KCu4(PO4)3 (Cm); ML-r²SCAN+U; vibrational Helmholtz free energy at 298 K 57 meV/atom
CaHgCdS3 (Cmcm); ML-DFT (r2SCAN); vibrational Helmholtz free energy at 298 K -35 meV/atom
C6H8CdCl2P2 (P21/m); ML-r²SCAN+rVV10; vibrational Helmholtz free energy at 298 K 160 meV/atom
AgGaSiTe4 (I-4); ML-r²SCAN+rVV10; vibrational Helmholtz free energy at 298 K -47 meV/atom
ThTaV2CoTeO13 (C2/c); ML-r²SCAN+U; vibrational Helmholtz free energy at 298 K 40 meV/atom
RbGaSe3 (R-3); ML-r²SCAN+rVV10; vibrational Helmholtz free energy at 298 K -52 meV/atom
Ba2BeBiP (Cmc21); ML-r²SCAN+rVV10; vibrational Helmholtz free energy at 298 K -37 meV/atom
Li(P2)4 (P2/m); ML-r²SCAN+rVV10; vibrational Helmholtz free energy at 298 K 20 meV/atom
Hf2As2O7 (Fd-3m); ML-r²SCAN+U; vibrational Helmholtz free energy at 298 K 28 meV/atom
Li4Ga3Si3O12Cl (P-43n); ML-DFT (r2SCAN); vibrational Helmholtz free energy at 298 K 61 meV/atom
HfNb8AuS3 (Pnma); ML-DFT (r2SCAN); vibrational Helmholtz free energy at 298 K -11 meV/atom
NdAlO3 (Pnma); ML-DFT (r2SCAN); vibrational Helmholtz free energy at 298 K 49 meV/atom
RbAsF6 (R-3); ML-DFT (r2SCAN); vibrational Helmholtz free energy at 298 K 13 meV/atom
Nd3YSc4O12 (Pm); ML-DFT (r2SCAN); vibrational Helmholtz free energy at 298 K 33 meV/atom
Ba4P2Te (Cmmm); ML-DFT (r2SCAN); vibrational Helmholtz free energy at 298 K -63 meV/atom
Ba2InWO6 (Fm-3m); ML-DFT (r2SCAN); vibrational Helmholtz free energy at 298 K 13 meV/atom
InAlZnF6 (P312); ML-r²SCAN+U; vibrational Helmholtz free energy at 298 K 8 meV/atom
KTlCr2F8 (P21/c); ML-r²SCAN+U; vibrational Helmholtz free energy at 298 K 2 meV/atom
Hf2N2S (P-3m1); ML-DFT (r2SCAN); vibrational Helmholtz free energy at 298 K 30 meV/atom
P4Se3S3 (Pmc21); ML-r²SCAN+rVV10; vibrational Helmholtz free energy at 298 K -5 meV/atom
Tl2BeSnTe4 (I-4); ML-r²SCAN+rVV10; vibrational Helmholtz free energy at 298 K -69 meV/atom
Tl3In2Cl9 (R-3c); ML-r²SCAN+rVV10; vibrational Helmholtz free energy at 298 K -59 meV/atom
AgLiHgGeS4 (I-4); ML-DFT (r2SCAN); vibrational Helmholtz free energy at 298 K -20 meV/atom
LiMgAs (P4/nmm); ML-DFT (r2SCAN); vibrational Helmholtz free energy at 298 K 1 meV/atom